Machine-learning estimates, not calculations

Task: estimate the estimated r2SCAN+rVV10 result for the Na(100)/hexagonal MoS2(0001) interface (remark: this method failed a lab check: work of separation).
Answer: ideal work of separation 0.74 J/m²

Task: estimate the estimated r2SCAN+rVV10 result for the Ta2GaC(0001)/CdP2(100) interface (remark: this method failed a lab check: work of separation).
Answer: ideal work of separation 2.46 J/m²

Task: estimate the estimated r2SCAN+rVV10 result for the LiOH(001)/Ca3Ti2O7(100) interface.
Answer: ideal work of separation 0.78 J/m²

Q: What does estimated r2SCAN+rVV10 give for P63/mmc Ti3SiC2(0001) on Pmmn Ag3Sn(100)?
A: The ideal work of separation is 3.59 J/m².

Task: estimate the estimated r2SCAN+rVV10 result for the BaAg2(011)/Th(111) interface.
Answer: ideal work of separation 1.39 J/m²

Q: What does estimated r2SCAN+rVV10 give for Fm-3m Au(100) on R-3m Sb2Te3(0001) (remark: this method failed a lab check: work of separation)?
A: The ideal work of separation is 1.02 J/m².

Task: estimate the estimated r2SCAN+rVV10 result for Immm Ti3B4(001) on Pm-3m YMg(110).
Answer: ideal work of separation 2.44 J/m²

Task: estimate the estimated r2SCAN+rVV10 result for the hexagonal Co(0001)/AlN(10-10) interface (remark: this method failed a lab check: work of separation).
Answer: ideal work of separation 2.27 J/m²

Q: What does estimated r2SCAN+rVV10 give for the CrB4(101)/Bi2TeO6(010) interface (remark: this method failed a lab check: work of separation)?
A: The ideal work of separation is 2.9 J/m².

Q: What does estimated r2SCAN+rVV10 give for the TaSi2(0001)/MgB9N(0001) interface (remark: this method failed a lab check: work of separation)?
A: The ideal work of separation is 3.37 J/m².

Task: estimate the estimated r2SCAN+rVV10 result for the NbPd3(001)/Sn(100) interface.
Answer: ideal work of separation 3.03 J/m²

Q: What does estimated r2SCAN+rVV10 give for Fm-3m PtSn2(111) on F-43m ZnSe(111)A (remark: this method failed a lab check: work of separation)?
A: The ideal work of separation is 0.87 J/m².